In place of calculations or measurements, all entries below give a machine-learned model's estimate of what the named method would yield. Some random noise has been added.

In the estimated HSE06 description of the complex formed when the vanadium interstitial joins a vacancy decorated with four Al on adjacent substitutional sites in diamond cubic Si (Fd-3m), the incremental binding energy (separate cluster and interstitial minus the combined complex, all neutral) is 2.3 eV.
The estimated HSE06 prediction for the total cluster binding energy of a cluster of four Zn substituted next to a vacancy in diamond-cubic Ge (Fd-3m) (remark: all defects neutral) is 3.93 eV.
With exchange and correlation described by estimated HSE06, the trapping energy (energy released when the neutral cluster binds one more neutral interstitial) for the Pd interstitial held at a cluster of one Ga substituted next to a vacancy in diamond-cubic Ge (Fd-3m) is 3.45 eV.
For interstitial sulfur adjacent to interstitial gold in diamond cubic Si, the estimated HSE06 E_bind (neutral pair from neutral constituents, positive = bound) is 0.9 eV.
The binding energy (positive if they attract) (between neutral defects) obtained with estimated HSE06 for Ba on Si's site next to interstitial Pd in zinc-blende SiGe (F-43m, an ordered alloy) is 2.6 eV.
For diamond-cubic Ge (Fd-3m) containing the F_i defect attached to a vacancy decorated with one Bi on adjacent substitutional sites (remark: all defects neutral), estimated HSE06 gives the stepwise interstitial binding energy as 1.8 eV.
Checked the estimated HSE06 pair binding energy (neutral pair from neutral constituents, positive = bound) for a manganese interstitial defect paired with a sodium interstitial defect in diamond-cubic Ge (Fd$\bar{3}$m) and got 1.19 eV.
Applied to interstitial Pt next to interstitial Pt in diamond-cubic Ge (Fd-3m), estimated HSE06 gives the binding energy (positive if they attract) (between neutral defects) as about 1.05 eV.
For the binding energy of the complex for neutral pair from neutral constituents (positive = bound) of an Al–Re defect pair (Al(Ge)–Re(Si)) in zinc blende SiGe (F-43m, no. 216, ordered alloy), estimated HSE06 yields 0.0 eV.
For a complex of one vacancy and one In and two N on adjoining lattice sites in diamond-cubic germanium (Fd-3m), we find the estimated HSE06 total binding energy (neutral cluster relative to all its separate neutral parts, positive if bound) to be 4.30 eV.
[estimated HSE06] The binding energy E$_b$ for neutral defects (positive means attraction) for Ag on Ge's site next to S on Si's site in zinc-blende SiGe (F-43m, an ordered alloy) is about 2.07 eV.
The estimated HSE06 prediction for the Eb for neutral pair from neutral constituents (energy released on pairing) of the lanthanum–molybdenum complex (La_Ge–Moᵢ) in germanium is 2.0 eV.
Density functional theory with estimated HSE06 puts the E_bind (neutral pair from neutral constituents, > 0 is attractive) for the Al–Ru complex (Al_i–Ru_i) in diamond cubic Si at 1.1 eV.
